Machine-learning estimates, not calculations

ML-estimated r2SCAN+rVV10 gives cubic CdS(100) covered by monoclinic CuAl(001) (remark: this method failed a lab check: work of separation) an interface separation energy of 1.79 J m-2. ML-estimated r2SCAN+rVV10 gives Cc Ga2Se3(010) on C2/m Gd3BiO3(001) an interface separation energy of 0.86 J m-2. ML-estimated r2SCAN+rVV10 gives C2/m AlNbO4(110) on Fm-3m Mg2Sn(111) an interface separation energy of 0.9 J m-2. ML-estimated r2SCAN+rVV10 gives tetragonal HfO$_{2}$(100) covered by B2 YAg(110) (remark: this method failed a lab check: work of separation) an interface separation energy of 2.58 J m-2. ML-estimated r2SCAN+rVV10 predicts that W(110)/FeB-type TiSi(210) (remark: this method has passed no lab check, and failed one on pairs that react) has a work of interfacial separation per unit area of 4.19 J m-2. ML-estimated r2SCAN+rVV10 predicts that Pnma NiGe(011) on Pm-3m FeNi3(110) has an interface separation energy of 3.32 J m-2. ML-estimated r2SCAN+rVV10 predicts that C2/c Ta6S(001) on I4/mmm Pt2Si(101) has an interface separation energy of 4.2 J m-2. ML-estimated r2SCAN+rVV10 gives cubic ZrMo$_{2}$(111) covered by TiSi$_{2}$(001) (Fddd) an interface separation energy of 4.67 J m-2. ML-estimated r2SCAN+rVV10 predicts that I-42d AgInS2(101) on P3m1 CuScS2(11-20) has an interface separation energy of 0.89 J m-2. ML-estimated r2SCAN+rVV10 gives L21 Co$_{2}$FeAl(100) covered by cubic TiIr$_{3}$(110) an interface separation energy of 4.85 J m-2. ML-estimated r2SCAN+rVV10 gives orthorhombic AlGaN$_{2}$(100) [wurtzite (11-20)] covered by c-BN(110) an interface separation energy of 1.42 J m-2. ML-estimated r2SCAN+rVV10 predicts that cubic MgAu(111) covered by cubic NbC(100) has an interface separation energy of 1.54 J m-2. ML-estimated r2SCAN+rVV10 gives R-3m RbNdSe2(10-14) on Fm-3m CaF2(110) an interface separation energy of 0.54 J m-2. ML-estimated r2SCAN+rVV10 predicts that Pm-3m CoGa(110) on Pnnm FeSe2(101) (remark: this method failed a lab check: work of separation) has an interface separation energy of 1.39 J m-2. ML-estimated r2SCAN+rVV10 predicts that fcc Cu(100) covered by D03 LaMg$_{3}$(100) has an interface separation energy of 2.29 J m-2. ML-estimated r2SCAN+rVV10 predicts that R-3m B6As(10-11) on Fm-3m Li2Se(110) has an interface separation energy of 1.21 J m-2. ML-estimated r2SCAN+rVV10 gives Pmc21 AlGaN2(100) [wurtzite (11-20)] on Fm-3m K2S(110) an interface separation energy of 0.76 J m-2. ML-estimated r2SCAN+rVV10 gives cubic Cu$_{3}$NbS$_{4}$(100) covered by oP$_{10}$-CrB$_{4}$(101) (remark: this method failed a lab check: work of separation) an interface separation energy of 1.31 J m-2. ML-estimated r2SCAN+rVV10 gives P-3m1 HfTe2(0001) on Fm-3m K2S(110) (remark: this method failed a lab check: work of separation) an interface separation energy of 0.32 J m-2. ML-estimated r2SCAN+rVV10 gives P63mc ZnO(0001)B on R-3m YOF(0001) an interface separation energy of 0.97 J m-2. ML-estimated r2SCAN+rVV10 predicts that Pm-3m NiAl(110) on P6422 TaSi2(10-10) has an interface separation energy of 2.98 J m-2. ML-estimated r2SCAN+rVV10 predicts that orthorhombic MgB$_{4}$(101) covered by cubic CaTe(100) has an interface separation energy of 1.04 J m-2. ML-estimated r2SCAN+rVV10 predicts that Pm-3m CsCl(100) on Pnma SrHfO3(010) has an interface separation energy of 0.63 J m-2. ML-estimated r2SCAN+rVV10 gives I41md NbAs(001) on P42/mmc PtS(101) (remark: this method failed a lab check: work of separation) an interface separation energy of 3.48 J m-2. ML-estimated r2SCAN+rVV10 gives cubic PbSe(100) covered by cubic BaSe(100) an interface separation energy of 0.48 J m-2. ML-estimated r2SCAN+rVV10 predicts that cubic ZrO$_{2}$(111) covered by hexagonal Dy(10$\bar{1}$1) (remark: this method failed a lab check: work of separation) has an interface separation energy of 2.02 J m-2. ML-estimated r2SCAN+rVV10 predicts that orthorhombic Ge$_{2}$ON$_{2}$(110) covered by tetragonal BaO$_{2}$(001) has an interface separation energy of 1.24 J m-2. ML-estimated r2SCAN+rVV10 predicts that tetragonal Cu$_{2}$ZnGeSe$_{4}$(001) covered by cubic GaP(100) has an interface separation energy of 1.41 J m-2. ML-estimated r2SCAN+rVV10 gives P63/mmc Co(0001) on Cmc21 BaMgF4(010) (remark: this method failed a lab check: work of separation) an interface separation energy of 0.37 J m-2. ML-estimated r2SCAN+rVV10 gives P42/mnm MoO2(101) on C2/m NiPS3(001) (remark: this method failed a lab check: work of separation) an interface separation energy of 0.71 J m-2. ML-estimated r2SCAN+rVV10 predicts that spinel Co$_{3}$O$_{4}$(111) covered by tetragonal ZnF$_{2}$(101) has an interface separation energy of 1.12 J m-2. ML-estimated r2SCAN+rVV10 gives L12 ThRh$_{3}$(111) covered by L12 HfIr$_{3}$(111) an interface separation energy of 4.98 J m-2.